Within ML-r²SCAN, Ag2 Si3 Y2 [Cmcm, #63] is found to have an interband part of Im ε(ω) at a photon energy of 2 eV of 20.7.
Within ML-r²SCAN, AcSc2Pt4Ge4 [Immm] is found to have an interband part of Im ε(ω) at a photon energy of 2 eV of 17.8.
Al4 Ca2 Ge2 Ru1 [I4/mmm, #139] was studied in ML-r²SCAN, where its interband part of Im ε(ω) at a photon energy of 2 eV equals 14.6.
V2Cr2W3C5 [C2/m] was studied in ML-r²SCAN, where its interband part of Im ε(ω) at a photon energy of 2 eV equals 24.0.
Within ML-r²SCAN, YCo4In6 [C2] is found to have an interband part of Im ε(ω) at a photon energy of 2 eV of 22.8.
Ba2 Ir2 Zn3 [C2/m, #12] was studied in ML-r²SCAN, where its interband part of Im ε(ω) at a photon energy of 2 eV equals 14.0.
HfCuN2 [Amm2] was studied in ML-r²SCAN, where its interband part of Im ε(ω) at a photon energy of 2 eV equals 4.93.
Within ML-r²SCAN, Sr3YMg4 [P4/mmm] is found to have an interband part of Im ε(ω) at a photon energy of 2 eV of 10.5.